Compound & Space group & Theory & High-frequency dielectric constant \\
\hline
K2TeCl6 & P21/c & ML-hybrid DFT (HSE06) & 3.16 \\
K6IClO10 & Cmcm & ML-hybrid DFT (HSE06) & 2.39 \\